- amorphous SiO2–HfO2 dielectric stack incorporating a layer of Sr–Tc–O with cation fractions of 75% Sr and 25% Tc: ML-r2SCAN meta-GGA (remark: a learned potential made the glass; this method failed a lab check; the HfO2 is largely crystalline) threshold shift -0.87 V
- amorphous Ge22Sb34S16Se28: ML-r²SCAN+rVV10 (remark: a learned potential made the glass) Young's modulus 26 GPa
- As3 Be3 Cd1 P1 Sn1 (Cc): ML-r2SCAN meta-GGA hole mass 0.3 m_e
- tetragonal Ni3P(110) on orthorhombic YFeO3(001): ML-r²SCAN+rVV10 (remark: this method failed a lab check) work of separation 1.7 J/m²
- tetragonal AgGaS2(101) with a TiSi2(021) [Cmcm] overlayer: ML-r²SCAN+rVV10 with HSE06 band edges (remark: this method failed a lab check) electron barrier 0.7 eV
- Ag2 As1 O4 Rb1 (C2/m): ML-DD-r²SCANH with spin-orbit coupling predicted band gap 3.5 eV
- Np2 P6 Th4 Ti3 (P3m1): ML-r2SCAN meta-GGA shear modulus 56 GPa
- Np1 Rb3 S8 Sc3 (R-3m): ML-r²SCAN+rVV10 hole mass 9 m_e
- As1 Li1 N2 (I-42d): ML-r2SCAN meta-GGA (remark: without LO-TO splitting) highest zone-center phonon frequency 858 cm-1
- Ca1 Mg1 Sn2 Te4 (P4mm): ML-r2SCAN meta-GGA electronic permittivity by r2SCAN 22
- Li1 O4 Ta1 Zn1 (Imma): ML-r2SCAN meta-GGA mean electron effective mass 0.8 m_e
- interface of CdSe with Zn0.3125Mg0.6875Te on GaSb(110): ML-HSE06 + SOC (remark: this method failed a lab check) electron barrier from the first layer into the second 1.6 eV
- F7 Mn1 Ni1 O3 Sn4 (I4mm), T = 300 K: ML-r²SCAN+U isotopically pure lattice thermal conductivity 1.4 W/(m K)
- La3 Mg2 Rh1 Sn4 Zn9 (R-3m), (10-14) face: ML-r2SCAN meta-GGA surface energy 0.9 J/m2
- interface of InAs with In0.25Al0.75Sb on GaSb(001): ML-HSE06 + SOC (remark: this method failed a lab check) hole barrier from the first layer into the second -0.4 eV
- Ba1 Co1 O4 Rb1 Tc1 (P1), T = 300 K: ML-r²SCAN+U isotopically pure lattice thermal conductivity 2.0 W/(m K)